Estimated by a model fitted to DFT

We ran ML-estimated HSE06 on a single Fe atom replacing Hf adjacent to substitutional P on the O site in polar orthorhombic HfO2 and found that its binding energy (positive if they attract) (Fe_Hf(-1) + P_O(+3) → Fe_Hf–P_O(+2)) is 2.04 eV.
When La on the Ga sublattice and Si at a site normally held by As on neighbouring sites in zinc-blende GaAs [F-43m] is calculated with surrogate HSE06, the defect-pair binding energy for La_Ga(0) + Si_As(-1) → La_Ga–Si_As(-1) is -0.08 eV.
We ran ML-predicted HSE06 on a nearest-neighbor pair of a potassium interstitial and phosphorus replacing an aluminum atom in 2H-AlN and found that its binding energy of the complex formed via P_Al(0) + K_i(+1) → P_Al–K_i(+1) is 0.75 eV.
When Y replacing a C atom paired with a missing C atom in 4H-SiC [P63mc] is calculated with surrogate HSE06, the reaction energy gain for Y_C(+1) + v_C(+2) → Y_C–v_C(+3) is 1.82 eV.
When As on Si's site next to Zr on Si's site in β-Si3N4 is calculated with ML-estimated HSE06, the association energy for As_Si(+1) + Zr_Si(0) → As_Si–Zr_Si(+1) is 0.15 eV.
When the first-neighbour pair formed by the Ba_Zr substitutional defect and Y at a site normally held by Zr in monoclinic ZrO2 is calculated with surrogate HSE06, the reaction energy gain for Ba_Zr(+2) + Y_Zr(0) → Ba_Zr–Y_Zr(+2) is 0.42 eV.
We ran surrogate HSE06 on an interstitial H atom in the first coordination shell of substitutional Ta on the Ge site in Ge-I and found that its binding energy for E_F pinned at the valence band's top is 0.1 eV.
When a complex of a vanadium interstitial and a beryllium interstitial in wurtzite gallium nitride [P6_3mc] is calculated with ML-predicted HSE06 hybrid DFT, the pair binding energy ((Be(i)-vanadium(i))⁺³ from Be(i)⁺² + vanadium(i)⁺¹, > 0 is attractive) is -0.47 eV.